Pnma Pt3Ge2(100) on Fm-3m MgS(100), fit 2 by ML-r2SCAN+rVV10 (remark: this method failed a lab check) -> work per unit area to separate the interface into two free surfaces 1.08 J/m^2
Pd3Ga (Pm-3m) by ML-r2SCAN -> modulus of elasticity in shear 42.9 GPa
Fe(110) on In2O3(0001) (corundum structure) by ML-r2SCAN+rVV10 (remark: this method failed a lab check) -> reversible work per unit area to separate the interface into two free surfaces 1.78 J/m^2
MnB$_{2}$O$_{4}$ (P2$_{1}$/c, monoclinic) by ML-r2SCAN -> effective mass of electrons 10.4 m0